ML-r2SCAN meta-GGA predicts that triclinic Pd5Cu3 (P-1) has a min. plasma freq. of 3.90 eV.

ML-r2SCAN meta-GGA predicts that hexagonal CaMnN (P-62m) has a min. plasma freq. of 0.84 eV.

ML-r2SCAN meta-GGA gives Hf3CuBi (Cmcm) a min. plasma freq. of 2.14 eV.

ML-r2SCAN meta-GGA predicts that rhombohedral Ca3Ta3TiN8 (R-3m) has a min. plasma freq. of 2.89 eV.

ML-r2SCAN meta-GGA predicts that hexagonal Cu7Mg3 (P63mc) has a min. plasma freq. of 6.29 eV.

ML-r2SCAN meta-GGA gives tetragonal Cr2MgN2 (I4/mmm) a min. plasma freq. of 0.85 eV.

ML-r2SCAN meta-GGA gives monoclinic HfZr3Cu4Ge3C (Pm) a min. plasma freq. of 1.83 eV.

ML-r2SCAN meta-GGA predicts that orthorhombic ThPtAl3 (Immm) has a min. plasma freq. of 3.20 eV.

ML-r2SCAN meta-GGA predicts that Hf3Al4Fe4Si4Ge2 (P-62m) has a min. plasma freq. of 1.23 eV.

ML-r2SCAN meta-GGA gives Ca5YZr2SnBi4As4 (P2/m) a min. plasma freq. of 1.13 eV.

ML-r2SCAN meta-GGA gives trigonal CuRh2Se3 (P-3m1) a min. plasma freq. of 1.49 eV.

ML-r2SCAN meta-GGA gives orthorhombic Sr2Cu5Ge (Cmcm) a min. plasma freq. of 2.20 eV.

ML-r2SCAN meta-GGA gives hexagonal Y3Sc4Ga2 (P-62m) a min. plasma freq. of 1.06 eV.

ML-r2SCAN meta-GGA predicts that tetragonal La8IrPt5 (I-4) has a min. plasma freq. of 1.88 eV.

ML-r2SCAN meta-GGA gives orthorhombic YNiPd2C2 (Cmmm) a min. plasma freq. of 3.44 eV.

ML-r2SCAN meta-GGA gives orthorhombic La3MgNi8 (Ima2) a min. plasma freq. of 1.75 eV.

ML-r²SCAN+rVV10 gives PbNbSe2 (I4/mmm) a min. plasma freq. of 2.44 eV.

ML-r2SCAN meta-GGA predicts that La6Y4Zn3Ga9Ag18 (C222) has a min. plasma freq. of 2.42 eV.

ML-r2SCAN meta-GGA predicts that tetragonal Sr12In3As (P4/mmm) has a min. plasma freq. of 1.31 eV.

ML-r2SCAN meta-GGA gives tetragonal Ca3PtAl3Si2 (I4mm) a min. plasma freq. of 2.26 eV.

ML-r2SCAN meta-GGA predicts that tetragonal MgMo8Ga4 (I4/mmm) has a min. plasma freq. of 2.12 eV.

ML-r2SCAN meta-GGA predicts that MnCo2Ir (P4/mmm) has a min. plasma freq. of 5.06 eV.

ML-r2SCAN meta-GGA predicts that monoclinic Ir8Ni3 (C2/m) has a min. plasma freq. of 3.89 eV.

ML-r2SCAN meta-GGA gives BaCoCuIn (R3m) a min. plasma freq. of 1.56 eV.

ML-r2SCAN meta-GGA gives La12AlZn4As7Ir7 (R-3m) a min. plasma freq. of 1.43 eV.

ML-r2SCAN meta-GGA gives monoclinic Ti8Mn12Al2Ni23Ge2B6 (Pm) a min. plasma freq. of 1.20 eV.

ML-r2SCAN meta-GGA predicts that tetragonal ZrCd4In3 (I4/mmm) has a min. plasma freq. of 3.55 eV.

ML-r2SCAN meta-GGA predicts that tetragonal Ac4Y8Ta2Bi3Ru4 (I-42d) has a min. plasma freq. of 1.34 eV.

ML-r2SCAN meta-GGA predicts that hexagonal Ti2Zn (P-62m) has a min. plasma freq. of 1.68 eV.

ML-r2SCAN meta-GGA gives orthorhombic Ba2La4Mn2IrRh (Cmmm) a min. plasma freq. of 1.31 eV.

ML-r2SCAN meta-GGA predicts that tetragonal NiRu4CuAl2 (P4/mmm) has a min. plasma freq. of 3.83 eV.

ML-r2SCAN meta-GGA gives Al4Pt3F (P-3) a min. plasma freq. of 3.05 eV.